Estimated by a model fitted to DFT

1. hexagonal Hf₅Ge₃(0001)/cubic zinc selenide (111)A: ML-estimated r2SCAN+rVV10 (remark: this method failed a lab check: work of separation) work of interfacial separation 2.24 J/m²
2. Pnma Ni2Si(001) on P3121 GeO2(10-10): ML-estimated r2SCAN+rVV10 (remark: this method failed a lab check: work of separation) work of interfacial separation 2.94 J/m²
3. tetragonal Sm₂O₂Te(103)/cubic strontium fluoride (110): ML-estimated r2SCAN+rVV10 work of interfacial separation 0.84 J/m²
4. gallium(010) on ilmenite-type magnesium titanate (101̄4): ML-estimated r2SCAN+rVV10 (remark: this method failed a lab check: a work of adhesion's change between two substrates) work of separation (WoS) 0.63 J/m²
5. hexagonal rhodium monotelluride (101̄0)/tetragonal BaZrN₂(001): ML-estimated r2SCAN+rVV10 (remark: this method failed a lab check: work of separation) work of interfacial separation 0.64 J/m²
6. cubic VIr₃(111)/hexagonal erbium(101̄0): ML-estimated r2SCAN+rVV10 work of interfacial separation 4.25 J/m²
7. cubic scandium monosulfide (100)/cubic indium phosphide (100): ML-estimated r2SCAN+rVV10 (remark: this method failed a lab check: work of separation) work of interfacial separation 0.88 J/m²
8. hexagonal titanium aluminum carbide 312 (0001)/tungsten(100) (Im3̄m): ML-estimated r2SCAN+rVV10 work of interfacial separation 4.52 J/m²
9. P4132 Ta3Al2C(110) on Pm-3m BaZrO3(110): ML-estimated r2SCAN+rVV10 (remark: this method failed a lab check: work of separation) work of interfacial separation 1.92 J/m²
10. Fm-3m Au(111) on R-3m RbLaSe2(0001): ML-estimated r2SCAN+rVV10 (remark: this method failed a lab check: work of separation) work of interfacial separation 0.36 J/m²
11. hexagonal osmium(0001)/rhombohedral barium orthovanadate (0001): ML-estimated r2SCAN+rVV10 (remark: this method failed a lab check: work of separation) work of interfacial separation 0.49 J/m²
12. cubic boron arsenide (110)/cubic zinc gallate (110): ML-estimated r2SCAN+rVV10 work of interfacial separation 1.99 J/m²
13. cubic ScPd₃(100)/trigonal AgScSe₂(101̄2): ML-estimated r2SCAN+rVV10 (remark: this method failed a lab check: work of separation) work of interfacial separation 1.76 J/m²
14. P-3m1 PdTe2(0001) on Fm-3m HgF2(111): ML-estimated r2SCAN+rVV10 (remark: this method failed a lab check: work of separation) work of interfacial separation 0.8 J/m²
15. cubic MgAg(110)/cubic HoHg(110): ML-estimated r2SCAN+rVV10 work of interfacial separation 1.84 J/m²
16. Cr(110) on ZnTiO3(0001) (ilmenite structure): ML-estimated r2SCAN+rVV10 (remark: this method failed a lab check: a work of adhesion's change between two substrates) work of separation (WoS) 1.23 J/m²